# Estimates from a network trained on simulations for materials that may not exist (not simulated directly)

- Mn3Se2S (Pmmn), single Se ↔ S site swap, charge: 0: ML-r²SCAN+rVV10 energy required to interchange two atoms on nearby lattice sites 0.15 eV
- Zr2Si2AsSe (P4/nmm), single Zr ↔ Se site swap, charge: 0: ML-r2SCAN energy required to interchange two atoms on nearby lattice sites 5.05 eV
- Ni3Rh2 (R-3m), Rh and Ni on each other's sites, charge: 0: ML-r2SCAN energy required to interchange two atoms on nearby lattice sites 0.02 eV
- PbPd2Sn7Ni6 (I4/mmm), single Ni ↔ Pd site swap, charge: 0: ML-r2SCAN energy required to interchange two atoms on nearby lattice sites 0.25 eV
- zincblende magnesium telluride, single Mg ↔ Te site swap, charge: 0: ML-r²SCAN+rVV10 energy required to interchange two atoms on nearby lattice sites 7.58 eV
- Au3Rh2Ru8 (C2/m), single Au ↔ Rh site swap, charge: 0: ML-r2SCAN energy required to interchange two atoms on nearby lattice sites -0.07 eV
- Fe7BiO12 (I2_12_12_1), single Bi ↔ Fe site swap, charge: 0: ML-r2SCAN energy required to interchange two atoms on nearby lattice sites 1.93 eV
- MoFe2VP2O12 (I-4), single P ↔ V site swap, charge: 0: ML-r²SCAN+U energy required to interchange two atoms on nearby lattice sites 0.96 eV
- Al3Ni4B2 (P4/mmm), single Al ↔ Ni site swap, charge: 0: ML-r2SCAN energy required to interchange two atoms on nearby lattice sites 1.48 eV
- InTi3C (Pm-3m), single In ↔ Ti site swap, charge: 0: ML-r2SCAN energy required to interchange two atoms on nearby lattice sites 3.92 eV
- InAgPdSr (R3m), single Ag ↔ Pd site swap, charge: 0: ML-r2SCAN energy required to interchange two atoms on nearby lattice sites 0.12 eV
- RhNiW2 (Pmm2), single Rh ↔ W site swap, charge: 0: ML-r2SCAN energy required to interchange two atoms on nearby lattice sites 0.32 eV
- Pr2Os2O7 (Fd-3m), Pr and Os on each other's sites, charge: 0: ML-r2SCAN energy required to interchange two atoms on nearby lattice sites 3.60 eV
- Mn2Ta2O7 (Cmcm), Mn and Ta on each other's sites, charge: 0: ML-r2SCAN energy required to interchange two atoms on nearby lattice sites 1.60 eV
- FLaCo2O6 (P4/mmm), single F ↔ La site swap, charge: 0: ML-r²SCAN+U energy required to interchange two atoms on nearby lattice sites 6.44 eV
- W8CuN12 (P312), single Cu ↔ W site swap, charge: 0: ML-r2SCAN energy required to interchange two atoms on nearby lattice sites 3.16 eV